Estimates, from a fitted model

For each compound: ML-estimated formation enthalpy [eV/at.]; ML-estimated Debye θ [K]; ML-estimated bulk modulus B [gigapascals]; ML-estimated linear thermal expansivity [×10⁻⁶ K⁻¹]; ML-estimated volume per atom [Å³]
ScNi₁₃ -0.15 447 183 12.3 11.57
Ru₈I₂O₁₁ -1.0 370 171 8.5 12.73
CdSe₄Fe₂ -0.45 193 35.7 11.0 23.4
BVTe₂ -0.32 226 50 11.9 20.4
LuCu -0.24 250 84 14.6 19.45
Y₂Ga -0.56 276 60 12.9 26.3
Mn₂AgN₈ 0.46 283 33.6 20.6 14.11
Cr₂F₃ -2.4 349 61 14.1 12.67
CoPt₃C 0.02 257 253 9.8 12.76
InBiBr₆ -0.9 125 13.5 27.9 33.5
Co2ZrNi -0.36 376 167 11.0 13.31
Y₂Cl₂Ge -1.9 266 37.1 17.4 26.5
CaGeSe3 -1.1 220 36.7 13.0 26.4
Li₃Er₂H₉ -0.55 519 52 20.0 8.98
Rb₂CeSe₄ [No. 139] -1.5 170 24.5 21.2 32.8
Ca₃Sb₂O₆ -2.5 316 51 11.8 16.56
Si2Hg 0.10 260 65 10.5 20.8
NbAl1.77Cu0.23 -0.41 493 145 10.2 15.87
HgCu₂ 0.01 207 108 21.1 14.53
Ca₆Ge₆P₃N₁₇ -0.8 574 137 6.2 12.66
YNi3Sn9 -0.34 269 86 14.9 21.2
BaNa2Sc2Si5O15 -3.3 570 92 8.7 12.61
FeF [I41/amd] -1.7 384 98 14.8 11.85
Ti₀.₉₄Ta₀.₀₆Pd₃ -0.64 366 195 11.8 14.48